# Properties predicted by machine learning for possibly hypothetical materials

* double perovskite Ca₂GaNbO₆: ML-r2SCAN meta-GGA shear modulus 96 GPa
* Y2Mg6In3Ni2 (P21212): ML-r2SCAN meta-GGA shear modulus 31.2 GPa
* As1 O2 (No. 5): ML-r2SCAN meta-GGA shear modulus 21.1 GPa
* Cr1 Mo1 Ni2 (No. 123): ML-r2SCAN meta-GGA shear modulus 111 GPa
* Co1 Cu1 Ga3 Ni3 Pt8 (No. 139): ML-r2SCAN meta-GGA shear modulus 84 GPa
* Ag2 Mg6 Zn1 (No. 164): ML-r2SCAN meta-GGA shear modulus 23.8 GPa
* Y4Al5Si6 (Cmc21): ML-r2SCAN meta-GGA shear modulus 49 GPa
* La6 O12 Re1 (No. 148): ML-r2SCAN meta-GGA shear modulus 51 GPa
* Al7 Cu3 Mn1 Sc1 (No. 160): ML-r2SCAN meta-GGA shear modulus 68 GPa
* Bi1 Ga1 Ir2 Nb2 (No. 35): ML-r2SCAN meta-GGA shear modulus 68 GPa
* Hg3 La2 Na2 (No. 139): ML-r²SCAN+rVV10 shear modulus 12.9 GPa
* ordered MoGe₁.₅Si₀.₅ (No. 99): ML-r2SCAN meta-GGA shear modulus 152 GPa
* Co2 O9 Sr3 Ti1 Y1 (No. 187): ML-r²SCAN+U shear modulus 64 GPa
* As2 Au2 Tb1 Tl1 (No. 194): ML-r2SCAN meta-GGA shear modulus 23.5 GPa
* Cl2 H18 N2 O2 P18 (No. 2): ML-r²SCAN+rVV10 shear modulus 5.0 GPa
* FeCo4Ni10Pt3 (C2/m): ML-r2SCAN meta-GGA shear modulus 97 GPa